At the ML-r²SCAN level, Li6NI3 (I4/m, no. 87) shows a highest LO frequency of the IR-active modes of 559 cm⁻¹.
According to ML-r²SCAN+U and HSE06, V2Si4O11 (P-1, no. 2) has a highest LO frequency of the IR-active modes of 1268 cm⁻¹.
At the ML-r²SCAN level, SnSc4O7 (Pmn21, no. 31) shows a highest LO frequency of the IR-active modes of 763 cm⁻¹.
According to ML-PBEsol+U, MnPS3 (R-3) has a highest LO frequency of the IR-active modes of 584 cm⁻¹.
At the ML-r²SCAN level, ZnSr2Se3 (Pnma, no. 62) shows a highest LO frequency of the IR-active modes of 233 cm⁻¹.
According to ML-r²SCAN, Sr3Li4P2N6 (C2/m, no. 12) has a highest LO frequency of the IR-active modes of 1011 cm⁻¹.
At the ML-r²SCAN and r²SCAN+rVV10 level, Zn3BeTe4 (I-42m) shows a highest LO frequency of the IR-active modes of 443 cm⁻¹.
At the ML-r²SCAN level, Ca2GeF6 (P-1, no. 2) shows a highest LO frequency of the IR-active modes of 520 cm⁻¹.